CaFe2WO6 (C2/c, no. 15) by ML-r2SCAN+U => me* 3.6 m₀
Ca4SbTe3 (P-3, no. 147) by ML-r²SCAN => me* 1.22 m₀
CaRb2SnCl8 (P2/m, no. 10) by ML-r²SCAN => me* 1.32 m₀
Cs2CaCl3F (Immm, no. 71) by ML-r2SCAN+rVV10 => me* 0.45 m₀
BeS (P63mc) by ML-r2SCAN+rVV10 => me* 0.44 m₀
Bi2PdHfO6 (P-4, no. 81) by ML-r²SCAN => me* 0.96 m₀
Cs2PtO2 (I4/mmm, no. 139) by ML-r2SCAN+rVV10 => me* 16.8 m₀
Y2Ga5Cu5Hg2S16 (P4/nbm) by ML-HSE06 + spin-orbit coupling => me* 0.34 m₀
Ca2Mo3O8 (C2/m) by ML-r2SCAN+U => me* 6.3 m₀
Mg6BeFeO8 (P4/mmm, no. 123) by ML-r2SCAN+U => me* 1.69 m₀
GeI4 (P21/c, no. 14) by ML-r2SCAN+rVV10 => me* 1.49 m₀
Ca5TiN4Cl2 (P21/m, no. 11) by ML-r²SCAN => me* 0.74 m₀
AlHf3F15 (R-3c) by ML-r²SCAN => me* 8.1 m₀
Tb2Te3 (Fddd, no. 70) by ML-r2SCAN+rVV10 => me* 0.35 m₀
LaErS3 (Pnma, no. 62) by ML-r2SCAN+rVV10 => me* 0.58 m₀
PbLaIO6 (P4212) by ML-r²SCAN => me* 1.02 m₀